Properties predicted by machine learning

Zn₂Ge₂BSb₃As₂ (I222), (010) slab, from the bulk band edges | ML-DFT-HSE06 | ionization energy 4.76 eV
NaScSiO₄ (P1̄) | ML-DFT-r2SCAN | electronic permittivity by r2SCAN 3.07
Ga7AlAs8 (F-43m), Zn on Al's site | ML-r2SCAN with HSE06 band edges (remark: further charges may be stable) | transition level above valence band (+1/0) 0.01 eV
NaSi₂P₃ (C2/c) | ML-DFT-r2SCAN | static dielectric constant 13.4
SrCuInP₂ (C2/m) | ML-r2SCAN+rVV10 | formation energy -0.67 eV/atom
Bi₃InS₆ (C2/c) | ML-r2SCAN+rVV10 | formation energy -0.51 eV/atom
film of Er₅Si₃ on Si(110), with segregated Ga | ML-DFT-r2SCAN | interface energy 0.44 J/m²
Ga2O3 (C2/m), Sn on Ga's site | ML-PBE0 (remark: further charges may be stable) | transition level above valence band (0/-1) 4.81 eV
Ca2InCo3SnAu3 (Fmmm) | ML-DFT-r2SCAN | bulk modulus 85 GPa
Ga2Al2As2S9 (Pbam), Se on As's site | ML-r2SCAN with HSE06 band edges (remark: further charges may be stable) | transition level above valence band (+1/0) 1.14 eV
K₃GaO₃ (C2/m) | ML-PBE0 | formation energy -1.65 eV/atom
1L-MoSSe (Se side down) contacted by Pb(100) | ML-r2SCAN+rVV10 with HSE06 band edges (remark: this method failed a lab check) | electron barrier 0.64 eV
amorphous Si62Al27Ti11 oxide | ML-DFT-r2SCAN (remark: a learned potential made the glass) | formation energy -2.98 eV/atom
monolayer SnSe2 on Cd(10-10) | ML-r2SCAN+rVV10 | unrelaxed work of separation 0.66 J/m²
ZnV₃O₇ (Pnma) | ML-DFT-HSE06 | estimated band gap 3.44 eV
AlS (P2/m), (001) surface, from the bulk band edges | ML-r2SCAN+rVV10 | ionization energy 5.98 eV